Estimated by a model fitted to DFT

monoclinic HfO2 [P21/c], In on Hf's site next to interstitial vanadium (V, which isn't a vacancy) / ML-predicted HSE06 (remark: shallow levels aren't counted) / transition level below conduction band (+1/0) 2.13 eV
wurtzite AlN, vacancy on the Al sublattice immediately neighbouring an interstitial Co atom / ML-estimated HSE06 (remark: shallow levels aren't counted) / transition level below conduction band (0/-1) 2.81 eV